A fitted model's guesses for materials that may not exist

* single-layer WSe₂ supported on IrO₂ (110): ML-r2SCAN+rVV10 with HSE06 band edges (remark: this method failed a lab check) electron barrier 1.75 eV
* single-layer HfSe₂ supported on TiSe₂: ML-r2SCAN+rVV10 with HSE06 band edges (remark: this method failed a lab check) electron barrier 0.66 eV
* monolayer BiOI on VSe2: ML-r2SCAN+rVV10 with HSE06 band edges (remark: this method failed a lab check) electron barrier 0.38 eV
* single-layer WSi₂N₄ supported on TaN (110): ML-r2SCAN+rVV10 with HSE06 band edges (remark: this method failed a lab check) electron barrier 0.46 eV
* monolayer PdSe2 on Ta2Se: ML-r2SCAN+rVV10 with HSE06 band edges (remark: this method failed a lab check) electron barrier 0.60 eV
* single-layer PbI₂ supported on Zn (10-10): ML-r2SCAN+rVV10 with HSE06 band edges (remark: this method failed a lab check) electron barrier 0.01 eV
* monolayer Bi2Se3 on IrO2(110): ML-r2SCAN+rVV10 with HSE06 band edges (remark: this method failed a lab check) electron barrier -0.23 eV
* single-layer MoSi₂N₄ supported on NbN (100): ML-r2SCAN+rVV10 with HSE06 band edges (remark: this method failed a lab check) electron barrier -0.15 eV
* single-layer phosphorene supported on TaS₂: ML-r2SCAN+rVV10 with HSE06 band edges (remark: this method failed a lab check) electron barrier 1.36 eV
* single-layer ZrSe₂ supported on Td-WTe₂: ML-r2SCAN+rVV10 with HSE06 band edges (remark: this method failed a lab check) electron barrier 0.22 eV
* monolayer BiOCl on IrO2(110): ML-r2SCAN+rVV10 with HSE06 band edges (remark: this method failed a lab check) electron barrier 0.33 eV
* single-layer MoS₂ supported on HfN (100): ML-r2SCAN+rVV10 with HSE06 band edges (remark: this method failed a lab check) electron barrier 0.32 eV